Predictions of a model fitted to DFT for known or invented materials (not first-principles results):

orthorhombic Ge3O4 [Pna2_1, No. 33] / ML-r2SCAN / electronic part of the relative permittivity (εel): 4.89
tetragonal Sc3Al2Co4Rh [P-42m, No. 111] / ML-r2SCAN / estimated band gap: 0.00 eV
largely disordered Tl3Ta on top of amorphous Al2O3 / ML-r2SCAN (remark: a learned potential made the glass; this method failed a lab check) / WF_eff: 3.85 eV
triclinic KHC4O4Cl2 [P1, No. 1] / ML-PBE0 / electronic part of the relative permittivity (εel): 2.46